Machine-learning estimates for real and hypothetical materials (not calculations).

compound, space group, case, theory, remark, result
ordered CdSn₀.₅Si₀.₅P₂, No. 82, Sb at the Sn position (SbSn), "an ML model of the study of a defect (r2SCAN, against HSE06's band edges)", further charges may be stable, ΔHf of the defect at EF = E_VBM + Eg/2 in its most favorable growth limit 1.00 eV
β-ZnC₂O₄, -, "S at the O position (SO), in the growth limit that most favours this defect", ML-r2SCAN with HSE06 band edges, further charges may be stable, formation energy with the Fermi level at midgap 1.26 eV
barium yttrium silver selenide (BaYAgSe₃), No. 63, "Fe at the Y position (FeY), in the growth limit that most favours this defect", ML-r2SCAN+rVV10 with HSE06 band edges, further charges may be stable, formation energy with the Fermi level at midgap 1.01 eV
Ag₂CdSiSe₃Te, No. 8, Br at the Se position (BrSe), "an ML model of the study of a defect (r2SCAN+rVV10, against HSE06's band edges)", further charges may be stable, ΔHf of the defect at EF = E_VBM + Eg/2 in its most favorable growth limit 0.82 eV
copper oxide (CuO), No. 186, "O-site vacancy (VO), in the growth limit that most favours this defect", ML-r2SCAN with HSE06 band edges, further charges may be stable, formation energy with the Fermi level at midgap 1.03 eV
indium tin selenide (In₂SnSe), No. 122, "In-site vacancy (VIn), in the growth limit that most favours this defect", ML-r2SCAN with HSE06 band edges, further charges may be stable, formation energy with the Fermi level at midgap 1.69 eV
ordered Mg₀.₅Cd₀.₅SiP₂, No. 82, As at the Si position (AsSi), "an ML model of the study of a defect (r2SCAN, against HSE06's band edges)", further charges may be stable, ΔHf of the defect at EF = E_VBM + Eg/2 in its most favorable growth limit 1.07 eV
ordered AgAlTe₀.₅Se₁.₅, No. 5, "Te-site vacancy (VTe), in the growth limit that most favours this defect", ML-r2SCAN with HSE06 band edges, further charges may be stable, formation energy with the Fermi level at midgap 2.35 eV
lanthanum oxide (La₂O₃), No. 164, "N at the O position (NO), in the growth limit that most favours this defect", ML-r2SCAN with HSE06 band edges, further charges may be stable, formation energy with the Fermi level at midgap 0.97 eV
lanthanum tin oxide (La₂SnO₅), No. 62, "native O interstitial (Oᵢ), in the growth limit that most favours this defect", ML-r2SCAN with HSE06 band edges, further charges may be stable, formation energy with the Fermi level at midgap 1.15 eV
Cu₂CdGeTe₃S, No. 8, "S-site vacancy (VS), in the growth limit that most favours this defect", ML-r2SCAN+rVV10 with HSE06 band edges, further charges may be stable, formation energy with the Fermi level at midgap 1.43 eV
GeS, Pnma, Te on S's site, "an ML model of the study of a defect (r2SCAN+rVV10, against HSE06's band edges)", further charges may be stable, ΔHf of the defect at EF = E_VBM + Eg/2 in its most favorable growth limit 0.26 eV